Properties predicted by machine learning for materials that may not exist (not simulated directly)

crystal, space group, case, functional, remark, ionisation energy [eV]
Mg2Te5, C2/m, (100)-oriented surface, ML-r2SCAN+rVV10, -, 5.18
Al2PbPo2Te, I4/mmm, (301)-oriented surface, ML-r2SCAN+rVV10, -, 4.80
Be2Se3Te, P2_1, (100)-oriented surface, ML-r2SCAN, -, 5.43
Sn3La2O9, P-3c1, (10-10)-oriented surface, ML-r2SCAN, -, 6.06
RbTmCl4, C2/c, (10-1) surface, ML-r2SCAN+rVV10, 4f levels left out, 7.37
Zn3As2O6, Pbam, (010)-oriented surface, ML-r2SCAN, -, 6.45
HfYN2F, P-3m1, (01-11)-oriented surface, ML-r2SCAN+rVV10, -, 4.47
Mg2SiO4, Pnma, (100)-oriented surface, ML-r2SCAN, -, 5.71
Hg4Ra8Te2As6S, P2_12_12, (010)-oriented surface, ML-r2SCAN+rVV10, -, 3.50
Pb2SF2, I4/mmm, (102)-oriented surface, ML-r2SCAN+rVV10, -, 4.69
orthorhombic Ca2Ge, -, (001)-oriented surface, ML-r2SCAN+rVV10, -, 2.75
Mg2Ca7N6, R-3m, (11-26)-oriented surface, ML-r2SCAN+U, -, 2.54